According to ML-r2SCAN, the (0001) surface of rhombohedral LaScN₂ (lanthanum scandium nitride) (R3̄m) (from the bulk band edges) has an ionization potential of 1.7 eV.